Machine-learning estimates, not calculations

compound & functional & remark & work of separation W_sep [J/m2] \\
\hline
NbAs2(20-1) [C2/m]/NiS(02-21) [R3m] junction & ML-r²SCAN+rVV10 & - & 1.3 \\
Pnma SrNbO3(100) on Pnma MoO3(100) & ML-r²SCAN+rVV10 & this method failed a lab check: work of separation & 3.3 \\